Estimated by a model fitted to DFT

4H-silicon carbide, substitutional B impurity at the C site neighboring a substitutional In impurity at the C site | estimated HSE06 | complex binding energy for neutral pair from neutral constituents (energy released on pairing) 1.59 eV
monoclinic HfO2 [P21/c], Cu on Hf's site next to interstitial O | ML-HSE06 (remark: shallow levels aren't counted) | (+1/0) level relative to the valence band maximum 1.05 eV